These calculated values have been blurred a little, so none is exact

## GeO2, +3 state of B on interstitial sites, rutile
approximate r2SCAN results
diffusion barrier (along [0 0 1]): 1.05 eV

## BAs in F-43m, Br migration by the interstitial mechanism, zinc-blende, charge -1
approximate r2SCAN results
migration enthalpy (in all three dimensions): 1.14 eV

## GaP, Zn on interstitial sites [0], zinc-blende
approximate r2SCAN results
migration barrier (in all three dimensions): 1.49 eV

## YOF, -1 state of interstitial Au, rhombohedral
approximate r2SCAN results
remark: In r2SCAN a form with the displaced host atom further from the guest, or the host further rearranged, lies up to 0.4 eV below the lowest compact form
rate-limiting migration barrier (within the (0 0 1) plane): 0.69 eV

## TiO2 in I41/amd, Mn migration by the interstitial mechanism, anatase, charge +3, unpaired electrons: 4
approximate r2SCAN results
migration barrier (in all three dimensions): 0.67 eV

## CaF2 in Fm-3m, Ag on interstitial sites in charge state 0, fluorite-type, unpaired electrons: 1
approximate r2SCAN results
energy barrier for diffusion (excluding formation) (in all three dimensions): 1.06 eV

## W in Im-3m, interstitially diffusing O, bcc
approximate r2SCAN results
migration barrier (in all three dimensions): 0.28 eV